Summary
CsInSb4
ML-estimated phononic thermal conductivity: 0.63 W/m·K
In Cu2Si0.4Sn0.6S3 the ML-estimated band gap is 1.00 eV at room temperature.
Cr2Sb3Tl3S12 (room temperature) — ML-estimated band gap: 0.77 eV
In the case of Sr3MoO6, the room-temperature ML-estimated thermal conductivity κ is 2.2 W/(m K).
pretty sure the ML-estimated band-gap energy of Y2SeO2 is 3.81 eV
What's the ML-estimated band gap of Er2InSbS7? It's 1.6 eV.
material=Ti(MoS4)2, property=ML-estimated elastic constant C11, value=59 gigapascals
Answer: the room-temperature ML-estimated formation enthalpy of Ga2FeNi is -0.34 eV/atom.
The ML-estimated elastic stiffness constant C11 of Tb2Ti2S7 is on the order of 108 GPa.
Caption: NbGa3Ag3PO11 unit cell. ML-estimated bulk modulus B: 100 GPa.
Assume the ML-estimated phonon thermal conductivity of Na2CuAs is 0.59 W/m·K.
props['ZnTeO4 (P2/c)']['ML-estimated bandgap'] = '3.41 eV'
In addition, the ML-estimated bandgap of Rb2MgGe is 1.07 eV.
Typical value at room temperature, ML-estimated energy gap of PAu6ClO5: 1.67 eV
Recall: the ML-estimated band gap E_g of Ca2Co0.15Ni0.85OsO6 is 0.79 electronvolts.
We note that Fe1.3Cr0.7O3 has an ML-estimated bandgap of 1.8 electron volts.